Approximate values from a learned model for known or invented materials.

ML-r2SCAN+rVV10 run on Sn (100)–Si-terminated Mo5Si3 (110) (W5Si3 structure) interface (remark: this method failed a lab check) finished: separation work = 1.54 J m-2
ML-DFT-r2SCAN run on amorphous SiO2/HfO2 gate stack with 75% Sc–25% In oxide dipole layer (remark: a learned potential made the glass; this method failed a lab check; the HfO2 is largely crystalline) finished: threshold voltage shift ΔVth = -0.115 V
ML-DFT-HSE06 run on monoclinic K2Na4Dy4O9 (C2/m, No. 12) finished: heat of formation = -2.60 eV/atom
ML-DFT-r2SCAN run on ZrRu on CdS(000-1) finished: specific interface energy γi = -0.16 J m-2
ML-r2SCAN+rVV10 with HSE06 band edges run on orthorhombic N19H20O (Cmc21, No. 36), missing O atom (V(O)) (remark: further charges may be stable) finished: trap level Et − Ev (1-/0) = 3.45 eV
ML-DFT-r2SCAN run on amorphous Si80Ta16Y4 oxide (remark: a learned potential made the glass) finished: formation energy = -2.95 eV/atom
ML-r2SCAN, quasi-harmonic to first order run on orthorhombic MgZn2S3 (Cmc21, No. 36) finished: mean linear thermal expansion coefficient at 300 K from r2SCAN = 6.3 ×10⁻⁶ K⁻¹
ML-r2SCAN+rVV10 run on rhombohedral PdZrBi2 (R-3m, No. 166) finished: shear elastic modulus = 25.6 GPa